Estimated by a model fitted to DFT

compound & case & method & energy barrier for diffusion (excluding formation) [eV] \\
\hline
polar orthorhombic HfO2 & substitutional N on the O sublattice diffusing with a O vacancy, q = -1 & ML-r2SCAN & 2.86 \\